# A fitted model's guesses for materials that may not exist (not first-principles results)

At the ML-r²SCAN level, an Y2ZnGeO6(201) slab [C2/c, #15] shows an E_vac − E_VBM of 6.35 eV.
At the ML-r²SCAN level, a K2Ba4(O2)5(22-1) slab [C2/c, #15] shows an E_vac − E_VBM of 3.30 eV.
At the ML-r²SCAN+rVV10 level, the (010) surface plane of LiAgMg2Pt(PO4)2(SO4) [C2/c, #15] shows an E_vac − E_VBM of 5.77 eV.
According to ML-r²SCAN, an Al2ZrO5(301) slab [P4_2/mnm, #136] has an E_vac − E_VBM of 7.01 eV.
According to ML-r²SCAN, the (1-11) surface of Ba7Ti2Nb4O21 [P-1] has an E_vac − E_VBM of 5.47 eV.
At the ML-r²SCAN level, the (0001) surface of CsTiIO6 [P312] shows an E_vac − E_VBM of 5.20 eV.
According to ML-r²SCAN, a BeCdPN3(010) slab [Pna2_1, #33] has an E_vac − E_VBM of 5.17 eV.
According to ML-r²SCAN+rVV10, a MgCdSeS(01-12) slab [P3m1, #156] has an E_vac − E_VBM of 6.15 eV.
At the ML-r²SCAN+rVV10 level, a Cs4Ca4TlIrBr16(001) slab [P2_1, #4] shows an E_vac − E_VBM of 5.47 eV.
At the ML-r²SCAN level, a Ca5Sc2O8(20-1) slab [C2/m, #12] shows an E_vac − E_VBM of 4.76 eV.
According to ML-r²SCAN, a Sm2Bi2Mo3SO14(101) slab [P-1, #2] (remark: 4f levels left out) has an E_vac − E_VBM of 6.47 eV.
At the ML-r²SCAN+rVV10 level, the (10-1) surface of NaOCN [P21/m] shows an E_vac − E_VBM of 6.05 eV.